Machine-learning estimates, not calculations

Task: estimate the surrogate r2SCAN+rVV10 result for the TiTc(100)/LaSe(100) interface.
Answer: work of separation 2.45 J/m²

Task: estimate the surrogate r2SCAN+rVV10 result for the Mg(0001)/N-terminated ε-Fe2N-structured Ta2N(11−21) interface (remark: this method has passed no lab check, and failed one on pairs that react).
Answer: work of separation 1.98 J/m²

Q: What does surrogate r2SCAN+rVV10 give for the Bi(0001)/rutile-structured IrO2(101) interface (remark: this method has passed no lab check, and failed one on pairs that react)?
A: The work of separation is 1.08 J/m².

Task: estimate the surrogate r2SCAN+rVV10 result for Fm-3m Au(111) on P4/nmm LaSF(001) (remark: this method failed a lab check: work of separation).
Answer: work of separation 0.78 J/m²

Task: estimate the surrogate r2SCAN+rVV10 result for the YbIn(110)/Mg2Si(111) interface (remark: this method failed a lab check: work of separation).
Answer: work of separation 1.26 J/m²

Q: What does surrogate r2SCAN+rVV10 give for the Ni3C(01-12)/WB2(0001) interface?
A: The work of separation is 5.25 J/m².

Task: estimate the surrogate r2SCAN+rVV10 result for the Ti(10-10)/ilmenite-type CaSnO3(01-12) interface (remark: this method failed a lab check: work of separation).
Answer: work of separation 3.47 J/m²

Task: estimate the surrogate r2SCAN+rVV10 result for Im-3m K(111) on P63/mcm Ti5Si3(0001).
Answer: work of separation 1.09 J/m²

Q: What does surrogate r2SCAN+rVV10 give for the Lu(10-11)/MgCl2(0001) interface (remark: this method failed a lab check: work of separation)?
A: The work of separation is 0.38 J/m².

Task: estimate the surrogate r2SCAN+rVV10 result for P4132 Nb3Al2C(110) on R-3m KHoS2(0001) (remark: this method failed a lab check: work of separation).
Answer: work of separation 0.71 J/m²

Q: What does surrogate r2SCAN+rVV10 give for the TiAl3(001)/NbPd3(001) interface?
A: The work of separation is 5.28 J/m².

Q: What does surrogate r2SCAN+rVV10 give for the Ni3N(0001)/NbGa3(001) interface?
A: The work of separation is 3.86 J/m².

Q: What does surrogate r2SCAN+rVV10 give for the SrPd2(100)/YPo(100) interface?
A: The work of separation is 1.57 J/m².

Task: estimate the surrogate r2SCAN+rVV10 result for the Nb3Al2C(100)/Nb5Si3(100) interface.
Answer: work of separation 4.05 J/m²

Task: estimate the surrogate r2SCAN+rVV10 result for the TiSi2(010) (Cmcm)/Gd3NbO7(010) interface (remark: this method failed a lab check: work of separation).
Answer: work of separation 0.92 J/m²

Q: What does surrogate r2SCAN+rVV10 give for the YPt2(100)/CoGe(110) interface?
A: The work of separation is 2.86 J/m².